Estimates, from a fitted model

Columns: ML-estimated bulk modulus [gigapascals]; ML-estimated formation enthalpy [eV/atom]; ML-estimated total thermal conductivity [W/(m K)]; ML-estimated volume per atom [Å³]
Ca₀.₁₅Ba₂.₈₅P₀.₉₈O₀.₀₅ 15.1 -0.75 0.54 47
As₂Se 34.5 -0.09 2.28 23
BiNaYb 31.6 -0.78 1.48 31
Co₄Hf₂O₇(OH)₂ (Cmc2₁) 120 -2.1 2.87 10.5
TbRu₄Sb₁₂ 102 -0.34 2.24 23
NdHf₃N₅ 197 -1.9 4.64 13.0
Cs0.7Rb0.3H 9.1 -0.28 1.29 31
Tm₅Mg₂₃.₉Hf₀.₁ (I-43m) 44.7 -0.05 23.8 24
In0.539Ta2.5Cs0.5Te4 (P63/m) 38.3 -0.51 0.90 29
Sr1.88Ca0.12MgSi2O7 103 -3.4 2.11 13.8
Rb₃Pd₃Au 28.8 -0.15 28.0 29
V4Na2O11 56 -2.4 3.02 12.3
Ba3Dy2Fe6TeS11 56 -1.4 0.99 22
CeIr₄Sb₁₂ 105 -0.48 3.46 24
Ru₃As₂ 209 -0.24 6.8 14.5
SrMn2Co9 119 -0.01 15.1 13.4
H₁₀SC₁₃N₁₆ 13.2 0.21 3.85 10.8
Sr₄SbPO 49.4 -1.7 1.16 28
Zn0.75Cd2.25P2 65 -0.25 2.08 22
GdCoSi₃ (I4mm) 117 -0.65 18.4 15.9
KOs₂P₂ 62 -0.44 14.3 19.6
BiTeF₀.₂₅I₀.₇₅ 23.2 -0.45 0.61 35
Fe1.9Co0.1SiS4 65 -0.65 2.12 18.5
Nb₀.₉₉Ti₀.₀₁C₀.₉₆₄ 298 -0.73 65 11.0